Predictions of a model fitted to DFT (not first-principles results):

| Crystal | Theory | Remark | Work of separation [J/m²] |
|---|---|---|---|
| Mo(111) on a Ba3As2O8(0001) substrate, lattice match 4 | ML-r²SCAN+rVV10 | this method failed a lab check | 1.0 |
| Pnnm CuSe2(010) on P42/mnm TiO2(100) | ML-r²SCAN+rVV10 | this method failed a lab check | 0.3 |
| MoSi2(001) on a Ba2ZnSb2(010) substrate | ML-r²SCAN+rVV10 | this method failed a lab check | 1.0 |
| Sc2O3(100) on a Si(110) substrate, lattice match 3 | ML-r²SCAN+rVV10 | this method failed a lab check | 1.7 |
| P6/mmm CoSn(10-10) on Pm-3n W(110) | ML-r²SCAN+rVV10 | this method failed a lab check | 4.7 |
| ErAs(100) on an orthorhombic perovskite BaTiO3(100) substrate | ML-r²SCAN+rVV10 | this method failed a lab check | 1.4 |
| CaTiO3(010) on a SrMg(110) substrate | ML-r²SCAN+rVV10 | this method failed a lab check | 2.0 |
| MgAu(110) on a MgAl2O4(110) substrate | ML-r²SCAN+rVV10 | this method failed a lab check | 1.4 |
| RbF(100) on a Ca2ZnN2(001) substrate | ML-r²SCAN+rVV10 | this method failed a lab check | 0.5 |
| P63/mmc ScTe(10-10) on P63/mmc BN(0001) | ML-r²SCAN+rVV10 | this method failed a lab check | 0.2 |
| CeO2(111) on an Au(100) substrate | ML-r²SCAN+rVV10 | this method failed a lab check | 1.0 |
| Li(111) on a NiTiO3(0001) substrate | ML-r²SCAN+rVV10 | this method failed a lab check | 2.8 |
| P42/mnm TaO2(101) on Fm-3m K2Te(111) | ML-r²SCAN+rVV10 | this method failed a lab check | 0.5 |
| MnIr(110) on a NbAs(101) substrate | ML-r²SCAN+rVV10 | this method failed a lab check | 3.7 |
| InAs(110) on a TaRuSb(110) substrate | ML-r²SCAN+rVV10 | this method failed a lab check | 2.2 |
| Ba2ZnO3(010) on a CuGaSe2(101) substrate, lattice match 2 | ML-r²SCAN+rVV10 | this method failed a lab check | 0.5 |